Estimated by a model fitted to DFT

estimated r²SCAN+rVV10 gives Cmc2<sub>1</sub> MoP<sub>2</sub>(010)/Pm-3m ZrRu(100) an ideal work of separation (W<sub>sep</sub>) of 4 J/m^2.
estimated r²SCAN+rVV10 gives SnO<sub>2</sub>(110) with an Al(001) overlayer (remark: this method failed a lab check: a work of adhesion's change between two substrates) a separation work of 2 J/m^2.
estimated r²SCAN+rVV10 predicts that P4<sub>2</sub>/mnm SnO<sub>2</sub>(100)/Fm-3m Li<sub>3</sub>Sb(110) has an ideal work of separation (W<sub>sep</sub>) of 1.9 J/m^2.
estimated r²SCAN+rVV10 predicts that Im-3m Cs(111) on P63/mmc Li3P(10-10) (remark: this method failed a lab check: work of separation) has an ideal work of separation (W<sub>sep</sub>) of 0.3 J/m^2.
estimated r²SCAN+rVV10 gives Pm-3m TmAu(111)/R3m MoS<sub>2</sub>(0001) (remark: this method failed a lab check: work of separation) an ideal work of separation (W<sub>sep</sub>) of 1.5 J/m^2.
estimated r²SCAN+rVV10 gives Pnma ZrPtGe(100) on Pm-3m TbMg(111) an ideal work of separation (W<sub>sep</sub>) of 2.8 J/m^2.
estimated r²SCAN+rVV10 gives PtSi(111) with a Cu(111) overlayer (remark: this method has passed no lab check, and failed one on pairs that react) a separation work of 2.7 J/m^2.
estimated r²SCAN+rVV10 predicts that Pm-3m ZrRh<sub>3</sub>(110)/Amm2 KNbO<sub>3</sub>(010) (remark: this method failed a lab check: work of separation) has an ideal work of separation (W<sub>sep</sub>) of 1.9 J/m^2.